Machine-learning estimates, not calculations

Calculations on orthorhombic Nb$_3$B$_4$(001) on top of monoclinic Pt$_3$Si(110) with surrogate r2SCAN+rVV10 yield an interfacial work of separation of 4.46 J m-2.
Calculations on cubic LaNi$_2$(100) on top of cubic Ta$_3$Al$_2$C(100) with surrogate r2SCAN+rVV10 yield an interfacial work of separation of 3.76 J m-2.
Calculations on tetragonal NbP(001) on top of L12 NbIr$_3$(111) with surrogate r2SCAN+rVV10 yield an interfacial work of separation of 5.14 J m-2.
With surrogate r2SCAN+rVV10, we obtain for Pnma GdScO3(100) on R-3c LaAlO3(11-20) an interfacial work of separation of 3.48 J m-2.
With surrogate r2SCAN+rVV10, we obtain for cubic BaZrO$_3$(100) on top of orthorhombic Ba$_3$P$_4$(110) an interfacial work of separation of 1.03 J m-2.
With surrogate r2SCAN+rVV10, we obtain for P-3m1 Ta2C(0001) on Fd-3m LaNi2(111) an interfacial work of separation of 3.35 J m-2.
With surrogate r2SCAN+rVV10, we obtain for C2/m Ni3Sn4(001) on P63/mmc NiSb(10-11) an interfacial work of separation of 2.96 J m-2.
With surrogate r2SCAN+rVV10, we obtain for anti-ThCr2Si2-type Gd$_2$BiO$_2$(001) on top of half-Heusler DyNiSb(100) (remark: this method failed a lab check: work of separation) an interfacial work of separation of 2.09 J m-2.
Calculations on hexagonal YB$_2$(10$\bar{1}$1) on top of monoclinic MoO$_2$(010) with surrogate r2SCAN+rVV10 yield an interfacial work of separation of 2.35 J m-2.
With surrogate r2SCAN+rVV10, we obtain for hexagonal Hf$_5$Si$_3$(10$\bar{1}$1) on top of hexagonal Hf$_5$Ge$_3$(10$\bar{1}$1) an interfacial work of separation of 3.66 J m-2.
With surrogate r2SCAN+rVV10, we obtain for rhombohedral PdCoO$_2$(01$\bar{1}$5) on top of cubic SrTl(111) an interfacial work of separation of 2.49 J m-2.
Calculations on cubic VH$_2$(110) on top of hexagonal CaIn$_2$P$_2$(10$\bar{1}$0) with surrogate r2SCAN+rVV10 (remark: this method failed a lab check: work of separation) yield an interfacial work of separation of 0.89 J m-2.
With surrogate r2SCAN+rVV10, we obtain for tetragonal TiGa$_3$(001) on top of orthorhombic Sn$_2$S$_3$(001) (remark: this method failed a lab check: work of separation) an interfacial work of separation of 1.64 J m-2.
Calculations on hexagonal WC(10$\bar{1}$1) on top of tetragonal Pt$_3$Ge(112) with surrogate r2SCAN+rVV10 yield an interfacial work of separation of 4.22 J m-2.
With surrogate r2SCAN+rVV10, we obtain for cubic ScPt$_3$(110) on top of cubic Yb(111) an interfacial work of separation of 4.07 J m-2.
Calculations on Pca21 HfO2(110) on P-4m2 CdZnTe2(112) [zincblende (110)] with surrogate r2SCAN+rVV10 yield an interfacial work of separation of 0.61 J m-2.